Estimates, from a fitted model

For each compound: ML-estimated volume per atom V₀ [Å³ per atom]; ML-estimated formation enthalpy [eV atom⁻¹]; ML-estimated incompressibility [gigapascals]; ML-estimated linear thermal expansion coefficient [×10⁻⁶ K⁻¹]
F2LaS2Sb is 20 -2.37 48 16.7
Cs0.03K0.97P is 29 -0.51 21 31.0
FeCuAsO5 is 11.7 -1.40 90 7.5
CsNb4F11 (Pmma) is 14.8 -3.01 52 16.1
SmMn is 23 -0.04 47 14.0
Cs2Ni3S4 is 24 -0.86 25 24.2
Ni0.84Cu0.16Al2O4 (Fd-3m) is 9.4 -2.82 210 7.0
La2Zr1.72Ce0.28O7 is 14.2 -3.85 160 8.8
Li2In2P2HO10 is 11.0 -2.32 80 11.5
Cr3H16C4Se4N4 is 11.6 -0.24 18 21.3
TiNiP is 12.5 -1.07 180 11.1
BaHoFe2Se5 is 24 -1.32 49 14.8
Na2Cd2O3 (P21/c) is 14.7 -1.40 66 16.9
NaCa2TbGe2 is 26 -0.69 46 16.5
LuGaO3 (Pnma) is 11.1 -3.09 200 8.6
ZrAl13 is 17.3 -0.17 80 17.6
Ba0.48Sr0.52SnF4 is 16.7 -3.24 33 22.6
Hf2Ag6Se3S13 is 22 -0.54 38 14.5
Ba3In2Se4O11 is 17.0 -1.90 53 16.7
CsC2Br2O (Cmcm) is 27 -0.85 8 33.8
AlH6C2SeF3 is 11.7 -1.07 11 26.5
Ba4Cu(CN2)4F2 is 16.0 -1.19 55 16.6
KGe2.9Si0.1As3 is 26 -0.24 23 21.2
Ba2InO6Sb is 14.1 -2.51 160 9.7
Na2RbV3O9 is 15.2 -2.41 33 20.3
Mn4Si4SnGa2H2S18 is 21 -0.82 37 9.3
AgMnP3O9 is 12.7 -2.21 71 10.0
HoZr6Ge6 is 19.3 -0.92 130 9.7
HBeSn3O8 is 10.8 -1.99 150 7.1
Hg(SMo)3 is 20 -0.57 49 14.6
Ce3P4 is 23 -1.47 80 11.8
TmGaPt is 18.8 -1.10 120 12.2